According to ML-r²SCAN, AcRh6Sn4 [P-6m2] has an imaginary dielectric function ε_2 (interband only) at 2 eV of 20.5.